Within ML-r²SCAN, Ta2Ru5SnSi2 (P4/mbm) is found to have an interband ε2 (5 eV) of 12.3.

Within ML-r²SCAN, ScGa4B4PdW (P3m1) is found to have an interband ε2 (5 eV) of 11.5.

LaNi2GeSb (P4/nmm) was studied in ML-r²SCAN, where its interband ε2 (5 eV) equals 9.3.

tetragonal NbNdFe2 (P4/mmm, #123) was studied in ML-r²SCAN, where its interband ε2 (5 eV) equals 9.5.

Within ML-r²SCAN, Mg4Ni9SbPt9Se (Cm) is found to have an interband ε2 (5 eV) of 6.50.

Within ML-r²SCAN, cubic WCu4Pd (F-43m, #216) is found to have an interband ε2 (5 eV) of 7.30.

Y2Ru2Ga (C2/c) was studied in ML-r²SCAN, where its interband ε2 (5 eV) equals 6.89.

Within ML-r²SCAN, NiAs2Ir (P4/mmm) is found to have an interband ε2 (5 eV) of 9.7.

tetragonal Ba2Rh3MgAl4 (P-4m2, #115) was studied in ML-r²SCAN, where its interband ε2 (5 eV) equals 3.94.

orthorhombic Tb2Ru3Ge5 (Ibam, #72) was studied in ML-r²SCAN, where its interband ε2 (5 eV) equals 12.3.

trigonal TiCu2Si2Pd (P3m1, #156) was studied in ML-r²SCAN, where its interband ε2 (5 eV) equals 9.6.

hexagonal As3Mg3Ir2Zn (P-62m, #189) was studied in ML-r²SCAN, where its interband ε2 (5 eV) equals 10.6.

Within ML-r²SCAN, hexagonal Sr2Zn3SiB6S (P6/mmm, #191) is found to have an interband ε2 (5 eV) of 6.31.

Ti3Ir2Pt3 (Immm) was studied in ML-r²SCAN, where its interband ε2 (5 eV) equals 10.5.

hexagonal Ga15Au (P-6m2, #187) was studied in ML-r²SCAN, where its interband ε2 (5 eV) equals 1.50.

Within ML-r²SCAN, tetragonal Ir4MgAl5 (P4/mmm, #123) is found to have an interband ε2 (5 eV) of 7.48.

Cu4Si9GeIr2Pd8 (I4/m) was studied in ML-r²SCAN, where its interband ε2 (5 eV) equals 8.7.

rhombohedral SnSbSe2 (R-3, #148) was studied in ML-r²SCAN, where its interband ε2 (5 eV) equals 6.50.

Within ML-r²SCAN, LaRhSn (C2/m) is found to have an interband ε2 (5 eV) of 9.4.

orthorhombic Ba6Sr12Te2Pt3Au (Pnma, #62) was studied in ML-r²SCAN, where its interband ε2 (5 eV) equals 2.94.

hexagonal ordered Cd0.5Hg0.5Ag2 (P63mc, #186) was studied in ML-r²SCAN, where its interband ε2 (5 eV) equals 2.92.

Nd2Mg2Si3SbMo3 (P3m1) was studied in ML-r²SCAN, where its interband ε2 (5 eV) equals 10.6.

Within ML-r²SCAN, orthorhombic BaMg2Rh (Pnma, #62) is found to have an interband ε2 (5 eV) of 2.90.

Sc2AsS (I41/amd) was studied in ML-r²SCAN, where its interband ε2 (5 eV) equals 7.89.

orthorhombic Y2Cu3Pd5 (Ibam, #72) was studied in ML-r²SCAN, where its interband ε2 (5 eV) equals 6.08.

Within ML-r²SCAN, tetragonal Ba4CaSn4Pt4 (P-4m2, #115) is found to have an interband ε2 (5 eV) of 6.27.

Within ML-r²SCAN, orthorhombic Sr3LaFe10C6 (Pna21, #33) is found to have an interband ε2 (5 eV) of 6.26.

Within ML-r²SCAN, tetragonal TiAlSi3NiW (P4/nmm, #129) is found to have an interband ε2 (5 eV) of 15.2.

Within ML-r²SCAN, monoclinic In2Pd4CuSb (Pm, #6) is found to have an interband ε2 (5 eV) of 6.97.

Within ML-r²SCAN, SrCuIn5 (P4/mmm) is found to have an interband ε2 (5 eV) of 3.68.

hexagonal Ca3IrIn3Ge2 (P-62m, #189) was studied in ML-r²SCAN, where its interband ε2 (5 eV) equals 6.91.

orthorhombic InTaPt2 (Pmm2, #25) was studied in ML-r²SCAN, where its interband ε2 (5 eV) equals 11.6.